Properties predicted by machine learning for real and hypothetical materials (not simulated directly)

formula, symmetry, method, bulk modulus [GPa]
Pr₆Fe₁₃Sb, #140, ML-DFT-r2SCAN, 76
Y₈MgCuAg₂Ru, #12, ML-DFT-r2SCAN, 56
NaSr₂AgTi₂P₂O₁₂, #86, ML-DFT-r2SCAN, 143
Li₃InO₃, #12, ML-DFT-r2SCAN, 99